| compound | space group | functional | real part of the dielectric function at 633 nm |
|---|---|---|---|
| CoAu2 | I4/mmm | ML-r2SCAN | -11.7 |